Estimates from a network trained on simulations (not first-principles results):

compound & functional & remark & estimated E_Tauc [eV] \\
\hline
glassy Zr₀.₅₄Ta₀.₄₂Ti₀.₀₄O₂.₂₁ & ML-r²SCAN with HSE06's shift & a learned potential made the glass; this method failed a lab check & 4.70 \\
glassy Ta₀.₄₇Ti₀.₃Nb₀.₂₃O₂.₃₅ & ML-r²SCAN with HSE06's shift & a learned potential made the glass; this method failed a lab check & 4.25 \\
amorphous Ti50Ba25Mo15B10 oxide & ML-r²SCAN with HSE06's shift & a learned potential made the glass; this method failed a lab check & 4.16 \\
amorphous Y81Zr13Al6 oxide & ML-r²SCAN with HSE06's shift & a learned potential made the glass; this method failed a lab check & 5.31 \\
glassy Se₀.₈₈Zr₀.₀₇Ag₀.₀₅ & ML-r²SCAN with HSE06's shift & a learned potential made the glass; this method failed a lab check & 1.15 \\
non-crystalline Hf-Sc-O-N (cation ratio Hf:Sc = 57:43, N/(N+O) = 0.5) & ML-r²SCAN with HSE06's shift & a learned potential made the glass; this method failed a lab check & 3.23 \\
glassy Ge₀.₄₁As₀.₃₃Se₀.₂₆ & ML-r²SCAN with HSE06's shift & a learned potential made the glass; this method failed a lab check & 0.62 \\
glassy Si₀.₃₈In₀.₂₅W₀.₂₂Sn₀.₁₅O₂.₁ & ML-r²SCAN with HSE06's shift & a learned potential made the glass; this method failed a lab check & 4.22 \\
amorphous Gd68Ga32 oxide & ML-r²SCAN with HSE06's shift & a learned potential made the glass; this method failed a lab check & 4.66 \\
glassy silicon aluminum lanthanum oxynitride (Si₀.₄₅Al₀.₃₇La₀.₁₈O₀.₆₉N₀.₆₉) & ML-r²SCAN with HSE06's shift & a learned potential made the glass; this method failed a lab check & 4.60 \\
amorphous Ti70Hf19Si11 oxide & ML-r²SCAN with HSE06's shift & a learned potential made the glass; this method failed a lab check & 4.15 \\
non-crystalline TaBiTiOx (Ta:Bi:Ti = 53:32:15) & ML-r²SCAN with HSE06's shift & a learned potential made the glass; this method failed a lab check & 4.09 \\
glassy Sb₀.₄₇S₀.₃In₀.₂₃ & ML-r²SCAN with HSE06's shift & a learned potential made the glass; this method failed a lab check & 0.27 \\
amorphous Y82Pt14Ca4 oxynitride with 28% N & ML-r²SCAN with HSE06's shift & a learned potential made the glass; this method failed a lab check & 3.18 \\
glassy Si₀.₈₂Ca₀.₁₈Ox & ML-r²SCAN with HSE06's shift & a learned potential made the glass; this method failed a lab check & 6.89 \\
glassy Te₀.₇₈Se₀.₁₄Si₀.₀₈ & ML-r²SCAN with HSE06's shift & a learned potential made the glass; this method failed a lab check & 0.64 \\
amorphous Zr58Si29Mo13 oxide & ML-r²SCAN with HSE06's shift & a learned potential made the glass; this method failed a lab check & 4.27 \\
amorphous Te90Ba10 oxide & ML-r²SCAN with HSE06's shift & a learned potential made the glass; this method failed a lab check & 3.57 \\
amorphous Nb58Ta34Co8 oxide & ML-r²SCAN with HSE06's shift & a learned potential made the glass; this method failed a lab check & 4.21 \\
glassy Se₀.₇₈Te₀.₁₃Ge₀.₀₉ & ML-r²SCAN with HSE06's shift & a learned potential made the glass; this method failed a lab check & 1.25 \\
amorphous Ti42Al40Nb18 oxide & ML-r²SCAN with HSE06's shift & a learned potential made the glass; this method failed a lab check & 4.17 \\
glassy La₀.₄₈Ti₀.₂₁Ta₀.₁₈Zr₀.₁₃O₁.₈₅ & ML-r²SCAN with HSE06's shift & a learned potential made the glass; this method failed a lab check & 4.70 \\
glassy boron silicon yttrium oxynitride (B₀.₅₈Si₀.₂₄Y₀.₁₈O₁.₃₆₇N₀.₁₆₉) & ML-r²SCAN with HSE06's shift & a learned potential made the glass; this method failed a lab check & 5.78 \\
glassy silicon aluminum oxynitride (Si₀.₆₄Al₀.₃₆O₁.₂₁₃N₀.₄₀₄) & ML-r²SCAN with HSE06's shift & a learned potential made the glass; this method failed a lab check & 5.65 \\